{"compound": "Ag3NbTe2S2", "space_group": "Cmm2", "system": "silver-on-niobium antisite", "method": "ML-r2SCAN+rVV10 with HSE06 band edges", "remark": "further charges may be stable", "(+1/0) CTL above the VBM [eV]": 0.2}
{"compound": "Li7Ag2As3", "space_group": "Cc", "system": "Ca on Li's site", "method": "ML-r2SCAN+rVV10 with HSE06 band edges", "remark": "further charges may be stable", "(+1/0) CTL above the VBM [eV]": 0.9}
{"compound": "Ta2Si5Sn6Ge3N18", "space_group": "P21", "system": "phosphorus atom occupying a silicon lattice site", "method": "ML-r2SCAN with HSE06 band edges", "remark": "further charges may be stable", "(+1/0) CTL above the VBM [eV]": 2.0}
{"compound": "BeB12H12", "space_group": "P62", "system": "hydrogen-site vacancy", "method": "ML-r2SCAN with HSE06 band edges", "remark": "further charges may be stable", "(+1/0) CTL above the VBM [eV]": 2.4}
{"compound": "FeOF", "space_group": "R-3", "system": "fluorine-site vacancy", "method": "ML-r2SCAN with HSE06 band edges", "remark": "further charges may be stable", "(+1/0) CTL above the VBM [eV]": 3.0}
{"compound": "Rb2Mg5P4", "space_group": "Cmcm", "system": "phosphorus-on-rubidium antisite", "method": "ML-HSE", "remark": "further charges may be stable", "(+1/0) CTL above the VBM [eV]": 0.6}
{"compound": "RhSb2", "space_group": "P21/c", "system": "Te on Sb's site", "method": "ML-r2SCAN with HSE06 band edges", "remark": "further charges may be stable", "(+1/0) CTL above the VBM [eV]": 0.2}
{"compound": "YInS3", "space_group": "Pnma", "system": "yttrium-on-indium antisite", "method": "ML-DD-RSH-CAM", "remark": "further charges may be stable", "(+1/0) CTL above the VBM [eV]": 0.2}
{"compound": "monoclinic Ba2TiO4", "system": "potassium atom occupying a barium lattice site", "method": "ML-HSE", "remark": "further charges may be stable", "(+1/0) CTL above the VBM [eV]": 0.7}
{"compound": "Gd6UO12", "space_group": "R-3", "system": "interstitial indium", "method": "ML-DD-RSH-CAM", "remark": "further charges may be stable", "(+1/0) CTL above the VBM [eV]": 3.6}
{"compound": "Li5TaO5", "space_group": "C2/m", "system": "zinc atom occupying a lithium lattice site", "method": "ML-r2SCAN with HSE06 band edges", "remark": "further charges may be stable", "(+1/0) CTL above the VBM [eV]": 4.6}
{"compound": "CdZn3Se4", "space_group": "P-4m2", "system": "boron atom occupying a zinc lattice site", "method": "ML-DD-RSH-CAM", "remark": "further charges may be stable", "(+1/0) CTL above the VBM [eV]": 2.5}
{"compound": "BaBi2O4", "space_group": "C2/m", "system": "europium atom occupying a barium lattice site", "method": "ML-r2SCAN+rVV10 with HSE06 band edges", "remark": "further charges may be stable", "(+1/0) CTL above the VBM [eV]": 2.5}
{"compound": "Na3Y2InSe6", "space_group": "C2/m", "system": "yttrium-on-sodium antisite", "method": "ML-HSE", "remark": "further charges may be stable", "(+1/0) CTL above the VBM [eV]": 2.1}
{"compound": "MgBeSe2", "space_group": "P-43m", "system": "selenium-on-magnesium antisite", "method": "ML-r2SCAN with HSE06 band edges", "remark": "further charges may be stable", "(+1/0) CTL above the VBM [eV]": 0.9}
{"compound": "Li7SbO6", "space_group": "R3", "system": "interstitial Li", "method": "ML-DD-RSH-CAM", "remark": "further charges may be stable", "(+1/0) CTL above the VBM [eV]": 6.9}